Q: What does ML-HSE06 + SOC give for ZnCdSe (Zn fraction 0.0625)/GaP, (001) orientation, at the in-plane lattice constant of InAs (remark: this method failed a lab check)?
A: The hole barrier from the first layer into the second is -0.82 eV.

Q: What does ML-r2SCAN+rVV10 with HSE06 band edges give for AlSb (110) [F-43m] covered by Pd3B (001) [Pnma] (remark: this method failed a lab check)?
A: The electron barrier is 1.02 eV.

Q: What does ML-r2SCAN+rVV10, quasi-harmonic to first order give for Pd8Sb2Se in Cccm?
A: The mean linear thermal expansion at 300 K by r2SCAN is 13.4 10⁻⁶/K.

Task: estimate the ML-r2SCAN+rVV10 result for a-Hf-Ta-Si-O (cation ratio Hf:Ta:Si = 57:24:19) (remark: a learned potential made the glass).
Answer: Young's modulus 112 GPa

Task: estimate the ML-r2SCAN+rVV10 result for a-Ti-Ta-Nb-Y-O (cation ratio Ti:Ta:Nb:Y = 33:32:29:6) (remark: a learned potential made the glass).
Answer: formation energy -3.10 eV/atom

Task: estimate the ML-r2SCAN with HSE06 band edges result for a Be vacancy in Be2OS in I-42d, tetragonal (defect formation energy minimized over growth conditions) (remark: further charges may be stable).
Answer: formation energy with Fermi level in mid gap 1.65 eV

Task: estimate the ML-r2SCAN meta-GGA result for NbBeAg(10-12) surface in P6_3/mmc, hexagonal.
Answer: surface energy 2.01 J/m2

Q: What does ML-r2SCAN+rVV10 give for a-Si-Mg-B-O (cation ratio Si:Mg:B = 65:26:9) (remark: a learned potential made the glass)?
A: The Young's modulus is 72 GPa.